Source of all values: a machine-learned model estimating the named method's output, not calculations or measurements. Some random noise has been added.

Question: For an interface holding Cl at an areal density of 7.4 nm^-2 between Cd(0001) and V-ended VB2(0001) (aluminium diboride structure) (remark: this method has passed no lab check, and failed one on pairs that react), what is the relaxed film-substrate work of separation in estimated r2SCAN+rVV10? Answer: about 0.2 J/m2.
Evaluating the work of separation for the Au(111)/C40-type NbSi2(11-21) interface after the addition of B at 12.1 atoms per nm² (remark: this method has passed no lab check, and failed one on pairs that react) with estimated r2SCAN+rVV10 gives 1.67 J/m².
With exchange and correlation described by estimated r2SCAN, the relaxed separation work for a layer of CuAu(101) on a substrate of anti-CdI2-type Nb2C(01-11) with 1.9 atoms/nm² of B sandwiched between them (remark: not checked against measurements) is about 2.8 J/m².
The estimated r2SCAN functional places the film-substrate work of separation (including relaxation, with the impurity remaining on the surface where it is more stable) for an overlayer of TiAl(101) on Pd-ended delafossite-type PdCoO2(0001) with a sheet density of 4.4e14 C atoms per cm² at the buried interface (remark: not checked against measurements) at about 4.36 J/m².
The estimated r2SCAN+rVV10 result for the impurity-modified work of separation of AgMg(110) bonded to CoSi2(111) (fluorite structure) with P at 0.50 monolayer coverage in between (remark: this method has passed no lab check, and failed one on pairs that react) is about 2.0 J/m².
System: the Au(111)/Co2Si-type Ni2Si(210) interface with Cl at a dose of 5.6e14 cm^-2 (remark: this method has passed no lab check, and failed one on pairs that react); functional: estimated r2SCAN+rVV10; relaxed separation work: about 0.53 J/m2.
For a system consisting of the Cu(001)/V2C(111) (ζ-Fe2N structure) boundary decorated with 1.3e15 O atoms per square centimetre (remark: this method has passed no lab check, and failed one on pairs that react), the estimated r2SCAN+rVV10 work of separation (relaxed, with the impurity staying on whichever surface gives the lower energy) is 1.5 J/m2.
Checked the estimated r2SCAN relaxed interfacial work of separation for Ag(111) on Co2Si-type Ni2Si(210) with an amount of N equivalent to 1.33 ML where the two meet (remark: not checked against measurements) and got 0.63 J/m2.
This section concerns the interface between Pt(001) and wurtzite-type ZnO(10-10) containing F impurities at 4.8e14 cm⁻² (remark: this method failed a lab check: a work of adhesion's change between two substrates), whose relaxed work of separation in estimated r2SCAN+rVV10 is about 0.86 J/m2.
At the estimated r2SCAN+rVV10 level, the relaxed separation energy per unit area for an interface holding N impurities at 1.3e15 cm⁻² between Sn(100) and rhenium diboride-type ReB2(11-20) (remark: this method has passed no lab check, and failed one on pairs that react) is 1.2 J/m².
When a layer of Rh(001) on a substrate of rutile-type IrO2(100) with C impurities at 4.7e14 cm⁻² sandwiched between them (remark: not checked against measurements) is treated with estimated r2SCAN, the relaxed separation work (lower of the values for leaving the impurity on the film or on the substrate) is 1.5 J/m².
We consider the W(110)/YAlO3(010) (orthorhombic perovskite structure) boundary decorated with 2.7 atoms/nm² of C (remark: not checked against measurements), for which the estimated r2SCAN interfacial work of separation is 1.9 J/m2.
The work of adhesion (energy per area to part the interface into relaxed surfaces, leaving the impurity where the energy is lower) for NaCl(110) (rock salt structure) covered first with an amount of F equivalent to 0.42 ML and then with Mo(110) (remark: this method failed a lab check: a work of adhesion's change between two substrates), according to estimated r2SCAN+rVV10, is 1.0 J/m².
